Estimates, from a fitted model

For each compound: ML-estimated elastic constant C44 [gigapascals]; ML-estimated hardness [GPa]
YRu2 is 46.9 5.3
Ni4Co3YB4C4 is 103 13.5
W2Mo2Zr3C7 is 179 20.1
Rb3Ba2PCl4 is 9.2 1.00
BaNaF3 is 28.7 1.02
MoRuTi is 91 6.1
Co7Sb is 89 3.84
Br3C is 4.43 0.74
Fe2Si0.94Ge0.06O4 is 46.1 6.7
Mn2.43Fe0.47Sr0.1176Ba0.0024Al1.98C3O12 is 53 6.1
Ir0.93Rh0.07 is 251 2.08
Nb2CuSr3O9 (Pm-3m) is 64 8.9
YbGe2 (ytterbium digermanide) (P6_3/mmc) is 40.3 2.68
Ag5I2Cl3 is 4.56 0.199
KRbSeO4 is 11.4 1.14
Zr0.46Y0.54O1.909 is 92 11.9
Si2SeBr12 is 5.1 0.69
V0.9Cr0.1 is 34.9 3.54
Mn2Ba2P2CuO2 is 52 5.4
Ce(WO4)2 is 28.0 5.7
Os0.88Pt0.12 (P6_3/mmc) is 231 6.0
K3GeF7 is 13.4 1.35
Fe8Pr21Sb7C12 is 36.1 4.99
Fe2.925Ca0.081Mg0.069Al1.786Ir0.114Si3O12 is 92 13.6
Li3ReO5 (P31) is 53 4.84
Pt2Mg is 64 5.4
NdBrF (P4/nmm) is 13.6 2.92
CoMoTe is 43.8 5.2
Ti0.95V0.05B1.97 is 258 26.7
Cu3Ti2Ho2Eu3O13 is 56 7.7
Ga0.87Sc0.13N is 85 14.3
ZrW2S8 is 15.7 2.39